# Output of a DFT surrogate

a CoNi/amorphous SiO2 gate stack was studied in ML-r2SCAN meta-GGA (remark: a learned potential made the glass), where its unrelaxed W_ad equals 0.83 J m-2. Within ML-r2SCAN meta-GGA, an AuPt/amorphous ZrO2 gate stack, with 2 interfacial O atoms per nm² (remark: a learned potential made the glass) is found to have an unrelaxed W_ad of 1.94 J m-2. Ir3Pt on amorphous Al2O3 was studied in ML-r2SCAN meta-GGA (remark: a learned potential made the glass), where its unrelaxed W_ad equals 1.34 J m-2. NiTl on amorphous HfO2 with 2 O/nm² between them was studied in ML-r2SCAN meta-GGA (remark: a learned potential made the glass), where its unrelaxed W_ad equals 1.11 J m-2. a GaY/amorphous Al2O3 gate stack was studied in ML-r2SCAN meta-GGA (remark: a learned potential made the glass), where its unrelaxed W_ad equals 2.74 J m-2. Within ML-r2SCAN meta-GGA, crystalline TiBeC2 on amorphous HfSiO4 (remark: a learned potential made the glass) is found to have an unrelaxed W_ad of 2.04 J m-2. Within ML-r2SCAN meta-GGA, IrRh on amorphous Al2O3 (remark: a learned potential made the glass) is found to have an unrelaxed W_ad of 1.37 J m-2. Within ML-r2SCAN meta-GGA, crystalline GaScN2 on amorphous Al2O3 (remark: a learned potential made the glass) is found to have an unrelaxed W_ad of 2.12 J m-2.